Task: estimate the ML-DFT (r2SCAN) result for tetragonal Hf₂AuZn₃Si₄ (P4̄m2).
Answer: density of states at the Fermi energy 0.26 per eV per atom